These notes report only estimates from a machine-learned model of what the named methods would give, not calculations or measurements. Some random noise has been added.

If estimated HSE06 is used for Co substituting for Ge in the first coordination shell of Cd at a site normally held by Ge in SiGe (F-43m) (remark: all defects neutral), the resulting defect-pair binding energy is 0.6 eV.
Based on estimated HSE06, the neutral binding energy (referenced to the two isolated neutral defects, positive if pairing is favoured) for a complex of Au substituting for Si and Ag at an interstitial site at nearest-neighbour separation in SiGe, ordered as zinc blende (the real alloy is random) is estimated at 1.47 eV.
The predicted overall cluster binding energy (all species neutral, positive when more stable than the fully separated parts) for the Sb3InV cluster in Si, using estimated HSE06, is about 6.43 eV.
In the estimated HSE06 description of a single B interstitial adjacent to a substitutional S atom in germanium, the binding energy (cost of moving the two defects far apart, all species neutral) is 2.9 eV.
We consider one Mn atom in place of a host Ge atom and a single Li interstitial side by side in germanium, for which the estimated HSE06 neutral complex binding energy is 1.4 eV.
Within the estimated HSE06 approximation, the binding energy of the added interstitial for interstitial W attached to a complex of one vacancy and three N on adjoining lattice sites in Si (Fd-3m) (remark: all defects neutral) takes the value 0.0 eV.
Our estimated HSE06 estimate of the pair binding energy for substitutional Pt paired with Si on a host lattice site at nearest-neighbour distance in germanium (remark: all defects neutral) is 0.2 eV.
[estimated HSE06] The defect-pair binding energy for the 1NN complex of the Li_Ge substitutional defect with Sc substituting for Si in SiGe, ordered as zinc blende (the real alloy is random) (remark: all defects neutral) is 2.8 eV.
The estimated HSE06 data give the neutral-pair binding energy (positive when the pair is more stable than its separate neutral parts) for a pair of adjacent defects in SiGe (F-43m) comprising the Al-on-Si substitution and a single Au interstitial as 0.8 eV.
For the pair binding energy (neutral charge states, negative if unbound) of an extra vanadium atom between lattice sites with an interstitial Ru atom as its nearest neighbour in SiGe (F-43m), estimated HSE06 yields 1.0 eV.
The estimated HSE06 data give the pair binding energy for SiGe, ordered as zinc blende (the real alloy is random) containing an extra Na atom between lattice sites and C occupying one Ge site as nearest neighbours (remark: all defects neutral) as 0.15 eV.
Within the estimated HSE06 approximation, the defect-pair binding energy (all species neutral, positive for attraction) for Au at a site normally held by Si paired with the Pd interstitial at nearest-neighbour distance in silicon takes the value about 0.97 eV.
Using estimated HSE06, we find that the defect-pair binding energy (all species neutral, positive for attraction) for a pair of adjacent defects in SiGe, ordered as zinc blende (the real alloy is random) comprising an interstitial Zr atom and Pd substituting for Si is 2.1 eV.
